A fitted model's guesses for possibly hypothetical materials (not calculations).

formula, space group, system, method, remark, result
amorphous Si57B30C5N8 at 2.080 g/cm³, -, -, ML-r2SCAN+rVV10, a learned potential made the glass, Young's modulus 115 GPa
a-GeAsSbTeS (atomic ratio Ge:As:Sb:Te:S = 15:9:31:20:25), -, -, ML-r2SCAN+D3, a learned potential made the glass, E_form 0.0 eV per atom
NbIr/AlGaSb2(110) interface, -, -, ML-r2SCAN, -, areal energy density of the interface 0.7 J/m²
amorphous Si53Al44Ti3 oxide, -, -, an ML model of a learned potential, -, density (d) 2.4 g cm⁻³
monolayer SnSe2 on ZrN(100), -, -, ML-r2SCAN+rVV10, -, unrelaxed W_sep 2.4 J/m²
"junction between LaScO3 and CaZrxTi1−xO3 (x = 0.75), pseudomorphic on SrZr0.5Ti0.5O3(001)", -, -, an ML model of a dielectric-dependent hybrid + SOC, this method failed a lab check, conduction band offset E_c(CaZr0.75Ti0.25O3) − E_c(LaScO3) -1.7 eV
Zn2CuSeO6(100) surface, "C2/c, monoclinic", -, ML-r2SCAN, -, VBM depth below vacuum 6.3 eV
Mn2SiO5(100) surface, "Pnnm, orthorhombic", -, ML-r2SCAN, -, VBM depth below vacuum 6.5 eV
"Si(111) covered by HfSe2(0001), coincidence cell 3", -, -, ML-r2SCAN+rVV10 with HSE06 band edges, -, valence band offset E_v(HfSe2) − E_v(Si) -0.1 eV
manganese aluminum fluoride MnAlF5, "Immm, orthorhombic", (010)-oriented surface, ML-r2SCAN+U, -, VBM depth below vacuum 7.0 eV
lanthanum nickel rhenium oxide La5NiRe3O16, "P-1, triclinic", -, ML-r2SCAN+U, -, valence-band hole effective mass 8 m_0
film of SrSn(010) on hexagonal Si3N4(10-10), -, -, ML-r2SCAN+rVV10 with HSE06 band edges, this method failed a lab check, electron injection barrier 3.3 eV